Predictions of a model fitted to DFT

Sr2MnGaPd2 (C2/c), (010) surface / ML-RPBE / E_ads(H) from RPBE: -0.30 eV